Surrogate-model predictions

Compound & Space group & System & Method & Remark & Result \\
\hline
c-Si & - & Mn_i-Ni_i pair & ML-HSE06 & - & complex binding energy for total charge +2 0.22 eV \\
GaP & - & Cd_Ga–V_Ga complex with charge -4, zinc-blende & ML-estimated HSE06 & - & rate-limiting migration barrier 2.11 eV \\
cubic Y2O3 & Ia-3 & Sr on the Y site beside substitutional Al on the Y sublattice & surrogate HSE06 & - & energy gain upon Al_Y(0) + Sr_Y(-1) → Al_Y–Sr_Y(-1) 0.29 eV \\
Al2O3 & - & Ru interstitial in charge state 0, corundum & ML-r2SCAN & - & kinetic barrier to long-range diffusion 2.13 eV \\
beta-Si3N4 & - & vacancy on the Si site beside La in place of one Si atom & surrogate HSE06 & shallow levels aren't counted & 0/-1 thermodynamic level (from VBM) 1.47 eV \\
ZnTe & F-43m & S migration by the interstitial mechanism, zinc-blende, charge -2 & ML-estimated r2SCAN & - & hopping barrier for long-range diffusion 1.24 eV \\
zinc-blende SiGe & F-43m & Ga atom occupying a Ge site beside Be in place of one Ge atom, an ordered alloy & estimated HSE06 & shallow levels aren't counted & ε(-1/-2) above the valence band maximum 0.19 eV \\
monoclinic ZrO2 & - & one Mn atom in an interstitial position as a nearest neighbour of Ta occupying one Zr site & ML-estimated HSE06 & shallow levels aren't counted & +1/0 level, VBM-referenced 4.24 eV \\